interface of Al$_{0.25}$Ga$_{0.75}$As$_{0.125}$P$_{0.875}$ with Al$_{0.3125}$Ga$_{0.6875}$P, (110) orientation, at the in-plane lattice constant of GaP
functional: ML-HSE06 + spin-orbit coupling
remark: this method failed a lab check
valence band offset (Al$_{0.25}$Ga$_{0.75}$As$_{0.125}$P$_{0.875}$ relative to Al$_{0.3125}$Ga$_{0.6875}$P): 0.2 eV

(1 1 0) V$_2$CoNi surface (P4/mmm)
functional: ML-RPBE
oxygen adsorption energy calculated with the RPBE functional: -1.9 eV

RbZr$_9$Si$_{12}$Sb$_6$ (P-31m)
functional: ML-DFT-r2SCAN
incompressibility: 64 GPa

Ti$_4$Al$_2$ZnSi$_3$ (P4/nmm)
functional: ML-DFT-r2SCAN
shear modulus: 89 GPa

Hf$_2$CoSb (P2$_1$/m)
functional: ML-DFT-r2SCAN
remark: without LO-TO splitting
ω$_{max}$(Γ): 251 cm^-1

Co3Al9Si (P63/mmc), (10-11) surface
functional: ML-DFT-r2SCAN
surface energy: 1.6 J/m²

Zn3Ga13 (Cm)
functional: ML-r²SCAN+rVV10
incompressibility: 65 GPa

Sr$_5$IrSnN$_2$ (P4/mmm)
functional: ML-r²SCAN+rVV10
intraband plasma frequency: 2.3 eV

Mo3NiN (Cmcm)
functional: ML-DFT-r2SCAN
predicted energy gap: 0.0 eV

(0 1 0) Ba$_6$Mg$_2$MnHfMo$_2$O$_{18}$ surface (Immm), from the bulk band edges
functional: ML-DFT-HSE06
E$_{vac}$ − E$_{VBM}$: 6.6 eV

MnNi6Sn (P-6m2), Sn and Mn on each other's sites, charge: 0
functional: ML-DFT-r2SCAN
swap energy ΔE$_{swap}$ for two nearby atoms: 0.2 eV

interface of In$_{0.3125}$Al$_{0.4375}$Ga$_{0.25}$As$_{0.625}$Sb$_{0.375}$ with aluminum antimonide, (001) orientation, at the in-plane lattice constant of GaSb
functional: ML-HSE06 + spin-orbit coupling
remark: this method failed a lab check
valence band offset (In$_{0.3125}$Al$_{0.4375}$Ga$_{0.25}$As$_{0.625}$Sb$_{0.375}$ relative to AlSb): 0.0 eV